Source of all values: a machine-learned model estimating the named method's output, not calculations or measurements. Some random noise has been added.

Property: binding energy (positive if they attract) (between neutral defects); system: the (Zn_i + C_O) complex in beta-Ga2O3 (C2/m, monoclinic); surrogate HSE06 value: 2.1 eV.
According to surrogate HSE06, the association energy (positive if bound) for neutral pair from neutral constituents for interstitial Fe complexed with Br at the O position in wurtzite BeO (#186) equals -1.0 eV.
The complex binding energy (neutral pair from neutral constituents, positive means attraction) for Zn-site Hf complexed with Zn-site Fe in zinc-blende ZnSe (F-43m, No. 216), according to surrogate HSE06, is 1.0 eV.
Surrogate HSE06 puts the defect-pair binding energy for the first-neighbour pair formed by Hf at a site normally held by W and substitutional O on the Se site in monolayer WSe₂ (remark: all defects neutral) at about 1.1 eV.
In the surrogate HSE06 description of Fe on Zn's site next to Mg on Zn's site in InGaZnO4 (P2/m, an ordered alloy), the binding energy (positive if they attract) (between neutral defects) is 0.99 eV.
For reference, the surrogate HSE06 E_b (energy cost of separating the pair) for neutral defects for the Sn_{Al}–H_{i} pair in 2H-aluminium nitride is 1.5 eV.
Within surrogate HSE06, the binding energy (positive if they attract) (between neutral defects) for an interstitial boron atom complexed with an interstitial gold atom (B_i–Au_i) in 4H-CSi comes to about 2.61 eV.
In surrogate HSE06, the binding energy (positive if they attract) (between neutral defects) associated with a Bi dopant on a N site next to the Ag interstitial in wurtzite aluminum nitride (P6₃mc) is 0.3 eV.
For the As$_{O}$–As$_{Ga}$ center in monoclinic InGaZnO$_{4}$ (#10, modeled as an ordered alloy), the binding energy E$_{b}$ (positive means attraction) for neutral pair from neutral constituents at the surrogate HSE06 level of theory is 2.10 eV.
Estimated binding energy (positive if they attract) (between neutral defects) for the Al_{i}–Mg_{Zr} pair in ordered Hf0.5Zr0.5O2 (Pc, #7, ordered alloy phase) (surrogate HSE06): 7.01 eV.
Here the binding energy (positive if they attract) (between neutral defects) for a complex of substitutional chlorine on the phosphorus site and an interstitial nitrogen atom in zinc-blende gallium(III) phosphide (F-43m) is given by surrogate HSE06 as 1.8 eV.
Density functional theory with surrogate HSE06 puts the defect-defect binding energy for an added Cr atom on top of the layer and Be substituting for W on neighbouring sites in monolayer WSe₂ (remark: all defects neutral) at 3.9 eV.
